Estimated by a model fitted to DFT

## hexagonal Ti2AlC(0001) covered by cubic YB12(111)
ML-estimated r²SCAN+rVV10 results
work of separation W_sep: 8.38 J/m2

## P63/mcm Sc5Ge3(10-10) on I-42d CuGaS2(101)
ML-estimated r²SCAN+rVV10 results
remark: this method failed a lab check: work of separation
work of separation W_sep: 2.18 J/m2

## Pd(111) bonded to RuO2(101)
ML-estimated r²SCAN+rVV10 results
remark: this method has passed no lab check, and failed one on pairs that react
work of separation W_sep: 2.07 J/m2

## hexagonal AlB2(0001) covered by cubic BaNbO3(100)
ML-estimated r²SCAN+rVV10 results
work of separation W_sep: 2.39 J/m2

## cubic SrTl(110) covered by cubic YAg(110)
ML-estimated r²SCAN+rVV10 results
work of separation W_sep: 1.53 J/m2

## hexagonal MoTe2(0001) covered by cubic TiC(100)
ML-estimated r²SCAN+rVV10 results
remark: this method failed a lab check: work of separation
work of separation W_sep: 0.55 J/m2

## tetragonal CaMoO4(001) covered by cubic Ac(110)
ML-estimated r²SCAN+rVV10 results
remark: this method failed a lab check: work of separation
work of separation W_sep: 1.21 J/m2

## R3m NiS(11-20) on I4/mmm Y2BiO2(001)
ML-estimated r²SCAN+rVV10 results
work of separation W_sep: 2.85 J/m2

## P6/mmm YCu5(10-10) on I4/mmm TaNi2(001)
ML-estimated r²SCAN+rVV10 results
work of separation W_sep: 3.83 J/m2

## tetragonal In(101) covered by cubic SrHg(111)
ML-estimated r²SCAN+rVV10 results
work of separation W_sep: 1.29 J/m2

## Pm-3m Ni3Si(110) on Fm-3m ScSe(100)
ML-estimated r²SCAN+rVV10 results
work of separation W_sep: 2.52 J/m2

## cubic MgAl2O4(100) covered by cubic Ir(100)
ML-estimated r²SCAN+rVV10 results
remark: this method failed a lab check: work of separation
work of separation W_sep: 1.89 J/m2

## C2/c MgGeO3(110) on I4/mmm Sm2O2Te(103)
ML-estimated r²SCAN+rVV10 results
work of separation W_sep: 1.1 J/m2

## tetragonal MgF2(110) covered by cubic SrTiO3(110)
ML-estimated r²SCAN+rVV10 results
work of separation W_sep: 0.85 J/m2

## tetragonal Mo2N(001) covered by orthorhombic CuSe2(101)
ML-estimated r²SCAN+rVV10 results
work of separation W_sep: 2.39 J/m2

## tetragonal CuInSe2(101) covered by cubic LaNi2(110)
ML-estimated r²SCAN+rVV10 results
remark: this method failed a lab check: work of separation
work of separation W_sep: 2.25 J/m2

## cubic TiN(100) covered by cubic VRh3(110)
ML-estimated r²SCAN+rVV10 results
work of separation W_sep: 2.87 J/m2

## hexagonal AuSn(10-10) covered by hexagonal Ti3Se4(11-20)
ML-estimated r²SCAN+rVV10 results
work of separation W_sep: 0.55 J/m2

## I-4 ZnIn2Te4(001) on Fm-3m GeTe(110)
ML-estimated r²SCAN+rVV10 results
work of separation W_sep: 0.57 J/m2

## P4/mmm CuAu(101) on I-42m Cu2CdGeTe4(110)
ML-estimated r²SCAN+rVV10 results
remark: this method failed a lab check: work of separation
work of separation W_sep: 1.12 J/m2

## Pm-3m LaMg(110) on P63/mmc Hf(0001)
ML-estimated r²SCAN+rVV10 results
work of separation W_sep: 2.51 J/m2

## rhombohedral B6As(10-11) covered by tetragonal Mo3B2(201)
ML-estimated r²SCAN+rVV10 results
remark: this method failed a lab check: work of separation
work of separation W_sep: 3.39 J/m2

## trigonal Mg3Nb6O11(11-20) covered by monoclinic Cu2GeS3(010)
ML-estimated r²SCAN+rVV10 results
work of separation W_sep: 1.51 J/m2

## cubic Fe(111) covered by cubic TmAu(100)
ML-estimated r²SCAN+rVV10 results
work of separation W_sep: 3.56 J/m2

## I-43d Cu15Si4(110) on Cmcm ZrTe5(021)
ML-estimated r²SCAN+rVV10 results
work of separation W_sep: 1.36 J/m2

## cubic Lu2Sn2O7(110) covered by cubic FeNi3(110)
ML-estimated r²SCAN+rVV10 results
remark: this method failed a lab check: work of separation
work of separation W_sep: 2.04 J/m2

## cubic NbC(100) covered by tetragonal HfSiS(001)
ML-estimated r²SCAN+rVV10 results
work of separation W_sep: 0.7 J/m2

## cubic Na(110) covered by trigonal TiTe2(0001)
ML-estimated r²SCAN+rVV10 results
work of separation W_sep: 1.04 J/m2

## cubic Si(110) covered by hexagonal SrCuAs(10-10)
ML-estimated r²SCAN+rVV10 results
work of separation W_sep: 1.46 J/m2

## rhombohedral CaSnO3(0001) covered by trigonal Hf2N2S(0001)
ML-estimated r²SCAN+rVV10 results
work of separation W_sep: 0.58 J/m2

## SiO2(100) [P41212] covered by rhombohedral GaF3(10-14)
ML-estimated r²SCAN+rVV10 results
work of separation W_sep: 2.58 J/m2

## Sn(100) bonded to C-ended Ti3AlC(001)
ML-estimated r²SCAN+rVV10 results
remark: this method has passed no lab check, and failed one on pairs that react
work of separation W_sep: 2.14 J/m2